Surrogate-model predictions

1. beta-Ga2O3 (space group No. 12), Sc_Ga–Nb_Ga pair: ML-HSE binding energy (positive if they attract) (Nb_Ga(0) + Sc_Ga(0) → Nb_Ga–Sc_Ga(0)) 0.12 eV
2. monoclinic HfO2, Sc_Hf–P_O pair: ML-predicted HSE binding energy (positive if they attract) (between neutral defects) 2.63 eV
3. cubic Y2O3 (space group Ia-3), Hf on Y's site next to interstitial Na: surrogate HSE binding energy (positive if they attract) (Hf_Y(0) + Na_i(0) → Hf_Y–Na_i(0)) 0.51 eV
4. zinc-blende BN, H_i–Y_B pair: ML-predicted HSE binding energy (positive if they attract) (Fermi level at the conduction band's bottom) 0.87 eV
5. 4H-SiC, Cl_C–Al_Si pair: ML-predicted HSE binding energy (positive if they attract) (between neutral defects) 3.68 eV
6. α-Al2O3, O_i–Ba_Al pair: ML-HSE binding energy (positive if they attract) (Ba_Al(-1) + O_i(0) → Ba_Al–O_i(-1)) 0.91 eV
7. w-AlN, Vac_Al–As_N pair: ML-HSE binding energy (positive if they attract) (As_N(+2) + v_Al(+1) → As_N–v_Al(+3)) 6.44 eV
8. diamond cubic Si, C_i–Vac_Si pair: ML-HSE binding energy (positive if they attract) (v_Si(0) + C_i(+1) → v_Si–C_i(+1)) 3.17 eV
9. wurtzite GaN (space group P63mc), O on N's site next to interstitial vanadium (V, which isn't a vacancy): ML-predicted HSE binding energy (positive if they attract) (between neutral defects) 0.47 eV
10. m-ZrO2, O_i–Mn_Zr pair: ML-estimated HSE binding energy (positive if they attract) (Mn_Zr(-2) + O_i(-2) → Mn_Zr–O_i(-4)) -0.51 eV
11. alpha-quartz SiO2, Sb_Si–Nb_Si pair: surrogate HSE binding energy (positive if they attract) (Nb_Si(0) + Sb_Si(-1) → Nb_Si–Sb_Si(-1)) 1.02 eV
12. bixbyite In2O3, Cr_i–Sn_In pair: ML-HSE binding energy (positive if they attract) (Sn_In(+1) + Cr_i(+2) → Sn_In–Cr_i(+3)) -0.69 eV